Values estimated by a neural network for possibly hypothetical materials (not calculations)

* CaGa6Y (space group R3m): ML-r2SCAN meta-GGA plasmonic figure of merit −ε′/ε″ at 633 nm 0.30
* Mn2Ni3Pt (space group P4/mmm): ML-r2SCAN meta-GGA plasmonic figure of merit −ε′/ε″ at 633 nm 0.06
* AlScZn (space group P4/nmm): ML-r2SCAN+rVV10 plasmonic figure of merit −ε′/ε″ at 633 nm 0.17
* BaSrZn (space group I4mm): ML-r2SCAN meta-GGA plasmonic figure of merit −ε′/ε″ at 633 nm 0.87
* PtRuSn2 (space group P-3m1): ML-r2SCAN meta-GGA plasmonic figure of merit −ε′/ε″ at 633 nm 0.30
* Au4GaPd4Sc (space group Pmn21): ML-r2SCAN meta-GGA plasmonic figure of merit −ε′/ε″ at 633 nm 0.17
* ZrSc12Ti4Ga4Ni9 (space group Amm2): ML-r2SCAN meta-GGA plasmonic figure of merit −ε′/ε″ at 633 nm 0.04
* AuPt9Ti2 (space group P4/mmm): ML-r2SCAN meta-GGA plasmonic figure of merit −ε′/ε″ at 633 nm 0.08
* AuPrZn (space group Pnma): ML-r2SCAN+rVV10 plasmonic figure of merit −ε′/ε″ at 633 nm 0.57
* Ag2AlMg3 (space group P4/mmm): ML-r2SCAN meta-GGA plasmonic figure of merit −ε′/ε″ at 633 nm 1.62
* Ag2In3Rh2 (space group Cmmm): ML-r2SCAN meta-GGA plasmonic figure of merit −ε′/ε″ at 633 nm 0.31
* Al2Mg5Pd (space group Pbam): ML-r2SCAN meta-GGA plasmonic figure of merit −ε′/ε″ at 633 nm 1.19